{"formula": "RbSr2(N3)5", "sg": "F222", "xc": "ML-hybrid DFT (HSE06)", "electronic polarizability α_e [Å³ per formula unit]": 22.8}
{"formula": "tetragonal CdCuS2", "sg": "I-42d, tetragonal", "xc": "ML-DFT (r2SCAN)", "electronic polarizability α_e [Å³ per formula unit]": 14.3}
{"formula": "rhombohedral InAlB2O6", "sg": "R-3, rhombohedral", "xc": "ML-hybrid DFT (HSE06)", "electronic polarizability α_e [Å³ per formula unit]": 9.1}
{"formula": "trigonal In2Sr3Ge4O14", "sg": "P321, trigonal", "xc": "ML-DFT (r2SCAN)", "electronic polarizability α_e [Å³ per formula unit]": 33.5}
{"formula": "KCd2AlTe4", "sg": "I-42m", "xc": "ML-r2SCAN and r2SCAN+rVV10", "electronic polarizability α_e [Å³ per formula unit]": 42.8}
{"formula": "monoclinic SrAsF7", "sg": "P21/m, monoclinic", "xc": "ML-hybrid DFT (HSE06)", "electronic polarizability α_e [Å³ per formula unit]": 7.5}
{"formula": "monoclinic TiNiLa2O6", "sg": "P21/c, monoclinic", "xc": "ML-r2SCAN+U and HSE06", "electronic polarizability α_e [Å³ per formula unit]": 16.6}
{"formula": "Li2GaBS4", "sg": "I-4", "xc": "ML-hybrid DFT (HSE06)", "electronic polarizability α_e [Å³ per formula unit]": 18.0}